Estimates from a network trained on simulations for real and hypothetical materials (not calculations)

We ran ML-r²SCAN on Li1 S2 Y1 (space group P2/m) and found that its estimated bandgap is 2.2 eV.
When glassy Zr₀.₇₆Lu₀.₂₄O₁.₈₈ is calculated with ML-r²SCAN with HSE06's shift (remark: a learned potential made the glass; this method failed a lab check), the estimated Tauc-plot optical bandgap is 5.1 eV.
When the β-AlInₓGa₁₋ₓO₃ (x = 0.5)/β-Al₁.₂₅In₀.₂₅Ga₀.₅O₃ heterojunction grown on β-Al₀.₂₅Ga₁.₇₅O₃(001) is calculated with an ML model of a dielectric-dependent hybrid with spin–orbit coupling (remark: this method failed a lab check), the valence band discontinuity ΔEv (positive if higher in the first layer) is 0.3 eV.
We ran ML-BEEF-vdW, on RPBE's structures on the (210) surface plane of AuCu3-type PuAl₃ and found that its BEEF-vdW-computed energy of adsorption for CO is -1.2 eV.
We ran ML-r²SCAN+rVV10 on Sc₂C(0001)/ZrN(100) (remark: this method failed a lab check) and found that its ideal work of separation is 2.2 J/m2.
We ran ML-r²SCAN on Ag4 As6 Bi2 La3 Li4 (space group I4mm) and found that its rigidity modulus is 32 GPa.
We ran ML-r²SCAN+U on Cr3 Fe3 Na1 O12 (space group P1) and found that its me* is 8 mₑ.
When BaSb₂O₆(112̄0) deposited on hexagonal MoTe₂(0001) is calculated with ML-r²SCAN+rVV10 with HSE06 band edges, the valence band discontinuity ΔEv (positive if higher in the film) is -3.2 eV.
When the ReO₃/InGaAs₂(001) metal-semiconductor junction is calculated with ML-r²SCAN with HSE06 band edges (remark: this method failed a lab check), the n-type Schottky barrier height is 0.2 eV.
When an amorphous SiO₂/HfO₂ stack with an oxide layer whose cations are 75% carbon and 25% aluminum is calculated with ML-r²SCAN (remark: a learned potential made the glass; this method failed a lab check; the HfO2 is largely crystalline), the Vt shift is -0.36 V.
We ran ML-r²SCAN+rVV10 on Fd-3m PrMg2(100) on Pnma FeB(110), fit 2 (remark: this method failed a lab check) and found that its ideal work of separation is 3.0 J/m2.
When monolayer BiOCl on Al(110) is calculated with ML-r²SCAN+rVV10, the Wad (unrelaxed) is 0.3 J/m2.